MnY3(PO4)6 (P1, triclinic) was studied in ML-r2SCAN+U, where its log moment slope with log volume equals 0.32.
Within ML-r2SCAN+U, Ag<sub>2</sub>MnTeO<sub>6</sub> (P6<sub>3</sub>22) is found to have a log moment slope with log volume of 0.22.
Bi2CuO4 (P4/ncc) was studied in ML-r²SCAN, where its log moment slope with log volume equals 0.04.
CaScIrO<sub>6</sub> (P-31c) was studied in ML-r²SCAN, where its log moment slope with log volume equals 0.02.